According to ML-r2SCAN, melt-quenched amorphous Cu-P-Mo-Ta (24 at.% P, 11 at.% Mo and 6 at.% Ta, balance Cu) (remark: a learned potential made the glass) has a mass density (ρ) of 8.43 g/cm³.
According to ML-r²SCAN+rVV10, glassy S-Sb-Ge (21 at.% Sb and 18 at.% Ge, balance S) (remark: a learned potential made the glass) has a mass density (ρ) of 3.46 g/cm³.